Values estimated by a neural network for known or invented materials (not calculations)

| Crystal | Space group | System | Method | Remark | Result |
|---|---|---|---|---|---|
| huntite-type erbium aluminum borate | - | - | ML-DFT-r2SCAN | - | effective g_33 along the optimum direction 52 mV m/N |
| monoclinic Pd8Rh2Bi | C2/m, monoclinic | - | ML-DFT-r2SCAN | - | imaginary part of the dielectric function at 633 nm 22.9 |
| Ca2In2S5 | P-3m1 | - | ML-r²SCAN shifted to the HSE06 gap | - | ideal solar cell efficiency η (thickness L = 0.5 μm, direct absorption) 15.6 % |
| monoclinic InGa3Si3Rh | Pm, monoclinic | - | ML-DFT-r2SCAN | - | product of bulk resistivity and mean free path (ρ_0λ) along the optimal axis 15.4 ×10⁻¹⁶ Ω m² |
| hexagonal ErGa3C3 | P63/mmc, hexagonal | - | ML-DFT-HSE06 | - | electronic part of the polarisability (α_el) 15.2 Å³ per formula unit |
| monoclinic ZnCuBi2O4 | C2/c, monoclinic | - | ML-r²SCAN shifted to the HSE06 gap | - | predicted absorption edge offset above E_g 0.402 eV |
| Ba2Bi2O2S3 | C2/m | - | ML-r²SCAN + spin-orbit coupling | - | r2SCAN band gap with spin-orbit coupling 1.51 eV |
| monoclinic Cd2GaSbS6 | Pc, monoclinic | (010)-oriented surface | ML-DFT-r2SCAN | - | E_SS − E_V (filled surface states) 0.298 eV |
| orthorhombic La2Cu3Ge | Fmmm, orthorhombic | - | ML-DFT-r2SCAN | - | ρ × λ (worst axis) 29.4 ×10⁻¹⁶ Ω m² |
| Ti2GeSi3 | Pmmn | - | ML-DFT-r2SCAN | - | VLT (10 nm film) 17.8 % |
| orthorhombic Gd2NiAu | Amm2, orthorhombic | - | ML-DFT-r2SCAN | - | interband contribution to ε_2 at 1 eV 33.4 |
| tetragonal BaLa2Te4 | I-42d, tetragonal | - | ML-r²SCAN and r²SCAN+rVV10 | - | refractive index 3.04 |
| tetragonal MgAs2 | I4122, tetragonal | Ge_As defect, in the growth that favours it most | ML-r²SCAN with HSE06 band edges | further charges may be stable | ΔE_f(q = -1) with the Fermi energy at the VBM 2.07 eV |
| monoclinic Zn4Cu3Ni3N2 | P21/c, monoclinic | - | ML-DFT-r2SCAN | - | interband contribution to ε_2 at 1 eV 26.2 |
| ReB3 | P-6m2 | - | ML-DFT-r2SCAN | - | interband contribution to ε_2 at 1.5 eV 8.7 |
| monoclinic Ca3MoO6 | C2/m, monoclinic | - | ML-DFT-r2SCAN | - | polaronic electron mass 3.27 m_e |